Machine-learning estimates for possibly hypothetical materials (not calculations).

amorphous La65Nb35 oxide
functional: ML-r2SCAN
remark: a learned potential made the glass
static relative permittivity εr: 23.8

L12 trinickel silicide (111) covered by orthorhombic palladium monosilicide (101), lattice match 2
functional: ML-r2SCAN+rVV10
remark: this method failed a lab check
W_sep: 3.41 J m⁻²